# Neural-network predictions for possibly hypothetical materials

HoRu2B2 in No. 70, (0 0 1) slab | ML-RPBE | ΔE_N (RPBE) -0.8 eV
Zn9Co2Ni9Pd2Pt2 in No. 123, (1 1 3) slab | ML-RPBE | ΔE_O (RPBE) 0.2 eV
Ta3W2B12 in No. 71, (1 1 0) slab | ML-BEEF-vdW, on RPBE's structures | BEEF-vdW-computed energy of adsorption for CO -1.4 eV
Hf2RuAl3 in No. 166, (01-18) slab | ML-RPBE | ΔE_O (RPBE) -2.4 eV
LiReO3 in No. 161, (01-12) slab | an ML model of the study of adsorption in HSE06 (starting from r2SCAN+rVV10's structures) | hybrid-DFT (HSE06) adsorption energy for *S -1.2 eV
SnSe in No. 44, (1 1 0) slab | an ML model of the study of adsorption in HSE06+D4 (starting from r2SCAN+rVV10's structures) | O adsorption energy (HSE06+D4) 1.4 eV
CuZn2AlSe4 in No. 7, (1 0 0) slab | an ML model of the study of adsorption in HSE06+D4 (starting from r2SCAN's structures) | CO adsorption energy (HSE06+D4) -0.6 eV
ScRu5Ge4 in No. 123, (1 0 5) slab | ML-BEEF-vdW, on RPBE's structures | N adsorption energy (BEEF-vdW) -0.5 eV
AlCu4Ge2 in P42/mnm, (001) surface | ML-BEEF-vdW, on RPBE's structures | H adsorption energy (BEEF-vdW) 0.1 eV
NiZn2 in No. 63, (0 1 0) slab | ML-r²SCAN | ΔE_N* (r2SCAN) 0.9 eV
Sr2Pt4InBi3 in No. 115, (1 0 0) slab | ML-RPBE | ΔE_H (RPBE) -0.2 eV
Pu2Zn17 in No. 166, (01-12) slab | ML-RPBE | RPBE adsorption energy of CH3 0.7 eV